{"formula": "YBC2", "sg": "Amm2", "xc": "ML-DFT (r2SCAN)", "incompressibility [GPa]": 170}
{"formula": "TlCrInSn2Te2", "sg": "P-3m1", "xc": "ML-r²SCAN+rVV10", "incompressibility [GPa]": 33.0}